Machine-learning estimates, not calculations

With estimated HSE06 hybrid DFT, we obtain for Sr replacing La paired with Si replacing La (Sr_{La}–Si_{La}) in rhombohedral lanthanum aluminum oxide (remark: shallow levels aren't counted) a (2+/+) CTL above the VBM of 0.21 eV.
Calculations on Si replacing N paired with Ca replacing Al (Si_{N}–Ca_{Al}) in 2H-aluminium nitride with ML-estimated HSE06 hybrid DFT yield a complex binding energy for neutral pair from neutral constituents (isolated defects minus complex) of 2.03 eV.
With surrogate HSE06 hybrid DFT, we obtain for Na on Si's site next to P on Si's site in Si2N2O (Cmc21) (remark: shallow levels aren't counted) a (2+/+) CTL below the CBM of 6.6 eV.
Calculations on P replacing Mo paired with Ge replacing Mo (P_{Mo}–Ge_{Mo}) in 2H-molybdenum(IV) sulfide (P63/mmc) with ML-predicted HSE06 hybrid DFT yield a complex binding energy for neutral pair from neutral constituents (isolated defects minus complex) of 0.18 eV.
With surrogate r2SCAN meta-GGA, we obtain for Te migration by the interstitial mechanism in CaF2 (Fm-3m) (fluorite-type, charge 0) a migration barrier of 0.74 eV.
With estimated HSE06 hybrid DFT, we obtain for Ga on Si's site next to P on O's site in α-quartz SiO2 (P3221) a complex binding energy for neutral pair from neutral constituents (isolated defects minus complex) of 3.59 eV.
Calculations on the Fe interstitial paired with In replacing Zr (Fe_{i}–In_{Zr}) in baddeleyite (zirconium oxide) with surrogate HSE06 hybrid DFT yield a complex binding energy for In_{Zr} (q = -1) + Fe_{i} (q = +2) -> (In_{Zr}-Fe_{i}) (q = +1) (isolated defects minus complex) of 0.74 eV.
Calculations on the Na interstitial paired with S replacing O (Na_{i}–S_{O}) in anatase titania with estimated HSE06 hybrid DFT (remark: shallow levels aren't counted) yield a (8+/7+) CTL above the VBM of 0.52 eV.